Estimates for ideal, clean interfaces

TaNi2(112) [I4/mmm]/Ca2AsI(10-14) [R-3m] junction by ML-r2SCAN+rVV10 (remark: this method failed a lab check: work of separation) → work of separation W_sep 1.95 J m⁻²
B13C2(0001) [R-3m]/MoO2(100) [P4_2/mnm] junction by ML-r2SCAN+rVV10 → work of separation W_sep 4 J m⁻²
Al(100) [Fm-3m]/CoF2(100) [P4_2/mnm] junction by ML-r2SCAN+rVV10 (remark: this method failed a lab check: work of separation) → work of separation W_sep 1.32 J m⁻²
Mo3Te4(01-12) [R-3]/PbF2(110) [Fm-3m] junction by ML-r2SCAN+rVV10 (remark: this method failed a lab check: work of separation) → work of separation W_sep 0.33 J m⁻²
WSi2(101) [I4/mmm]/Ni3N(10-11) [P6_322] junction by ML-r2SCAN+rVV10 → work of separation W_sep 5.31 J m⁻²
P-6m2 LiPd(0001) on Fm-3m PtSn2(110) by ML-r2SCAN+rVV10 → work of separation W_sep 2.14 J m⁻²
P-62m TaN(11-20) on P63/mmc SrCuAs(10-10) by ML-r2SCAN+rVV10 (remark: this method failed a lab check: work of separation) → work of separation W_sep 1.17 J m⁻²
F-43m AlAs(110) on R-3m RbHoSe2(10-11) by ML-r2SCAN+rVV10 → work of separation W_sep 0.43 J m⁻²
Pnma Ni2Si(100) on P-1 Mg2V2O7(001) by ML-r2SCAN+rVV10 (remark: this method failed a lab check: work of separation) → work of separation W_sep 1.45 J m⁻²
V2B3(111) [Cmcm]/NiMnSb(111) [F-43m] junction by ML-r2SCAN+rVV10 → work of separation W_sep 3.66 J m⁻²
ZnP2(001) [P4_32_12]/Y3GaO6(110) [Cmc2_1] junction by ML-r2SCAN+rVV10 → work of separation W_sep 0.75 J m⁻²
P63/mmc Re(10-10) on Fm-3m Pt(111) by ML-r2SCAN+rVV10 → work of separation W_sep 5.35 J m⁻²
NiMnSb(111) [F-43m]/TaSi2(0001) [P6_422] junction by ML-r2SCAN+rVV10 → work of separation W_sep 3.33 J m⁻²
TaN(11-20) [P-6m2]/ScNi2(111) [Fd-3m] junction by ML-r2SCAN+rVV10 → work of separation W_sep 3.95 J m⁻²
InSe(0001) [P-6m2]/RuSi(110) [P2_13] junction by ML-r2SCAN+rVV10 → work of separation W_sep 0.45 J m⁻²
TiSi2(111) [Fddd]/SrS2(100) [I4/mcm] junction by ML-r2SCAN+rVV10 (remark: this method failed a lab check: work of separation) → work of separation W_sep 1.54 J m⁻²